Estimates for ideal, clean interfaces

According to estimated r²SCAN+rVV10, InVO$_4$(010)/SiO$_2$(110) [I$\bar{4}$2d] has an interfacial work of separation of 2.01 J/m^2. According to estimated r²SCAN+rVV10, V(100)/PtSn(10$\bar{1}$0) has an interfacial work of separation of 3.31 J/m^2. At the estimated r²SCAN+rVV10 level, Ti$_2$Se(010)/Nb$_4$O$_5$(201) shows an interfacial work of separation of 2.51 J/m^2. According to estimated r²SCAN+rVV10, Li$_2$ZrF$_6$(10$\bar{1}$0)/BP(110) has an interfacial work of separation of 0.29 J/m^2. According to estimated r²SCAN+rVV10, Ta$_3$B$_2$(111)/Bi$_2$OS$_2$(001) (remark: this method failed a lab check: work of separation) has an interfacial work of separation of 2.66 J/m^2. According to estimated r²SCAN+rVV10, hexagonal NbN(10$\bar{1}$0)/Ba$_5$Ta$_4$O$_{15}$(0001) (remark: this method failed a lab check: work of separation) has an interfacial work of separation of 0.55 J/m^2. At the estimated r²SCAN+rVV10 level, MoSi$_2$(110)/Cu$_2$SnTe$_3$(101) shows an interfacial work of separation of 1.64 J/m^2. At the estimated r²SCAN+rVV10 level, Ni$_5$Ge$_3$(100)/In(101) shows an interfacial work of separation of 2.4 J/m^2. According to estimated r²SCAN+rVV10, cubic HfO$_2$(110)/CuBS$_2$(101) has an interfacial work of separation of 0.96 J/m^2. According to estimated r²SCAN+rVV10, TbZn(111)/SrCaGe(100) (remark: this method failed a lab check: work of separation) has an interfacial work of separation of 1.61 J/m^2. According to estimated r²SCAN+rVV10, Li$_3$NbO$_4$(100)/Pb$_2$ZrTiO$_6$(110) [perovskite (100)] has an interfacial work of separation of 1.79 J/m^2. According to estimated r²SCAN+rVV10, Ti$_3$AlC$_2$(0001)/YSi(001) has an interfacial work of separation of 2.71 J/m^2. At the estimated r²SCAN+rVV10 level, Rh(100)/InP(111)B (remark: this method failed a lab check: work of separation) shows an interfacial work of separation of 3.94 J/m^2. According to estimated r²SCAN+rVV10, the CuPd(110)–N-terminated Ta$_2$N(0001) interface (remark: this method has passed no lab check, and failed one on pairs that react) has an interfacial work of separation of 2.23 J/m^2. At the estimated r²SCAN+rVV10 level, α-W(110)/Li$_2$CN$_2$(101) (remark: this method failed a lab check: work of separation) shows an interfacial work of separation of 0.59 J/m^2. According to estimated r²SCAN+rVV10, RbTmO$_2$(10$\bar{1}$1)/GaSe(0001) [P6$_3$/mmc] has an interfacial work of separation of 0.26 J/m^2.